Estimates, from a fitted model

Columns: ML-estimated Debye temperature [K]; ML-estimated Young's modulus [GPa]
TiSb₂ZnPd₂ is 260, 100
MgPd₂Sm is 213, 75
LuAlSi is 376, 160
GaSb₀.₂As₀.₈ is 321, 100
TiGa₀.₆B₁.₄ is 789, 360
SbCr3 is 369, 170
TaRh3Si2 is 376, 270
CaCo₀.₁Fe₁.₉O₄ is 571, 200
Zn₃Sb₀.₄₉₇₅Bi₁.₄₉₂₅Se₀.₀₀₇Te₀.₀₀₃ is 167, 43
Gd(GaPd)2 is 202, 76
Ba₀.₂₄Yb₀.₇₆Pb₃ is 132, 51
Eu3F13 is 263, 56
Nb₀.₂Mn₂.₈ is 435, 200
K₂NiHgF₆ is 281, 58
ZrCoP is 529, 290
Au₀.₂₃Pd₀.₇₇Te₂ is 202, 70
Ba4InAgTe6 is 171, 46
Bi2Ru is 198, 100
Sc3Ge3Br2 is 300, 80
Sc₀.₁Zr₀.₉As₀.₉₃₅ is 373, 180
Ca₂Ta₂Se₃O₁₅ is 338, 90
Al₄Sn₃Te₆Se₃ is 193, 41
Cs₂Cr₃Te₃ is 148, 30
CsZnAs is 209, 53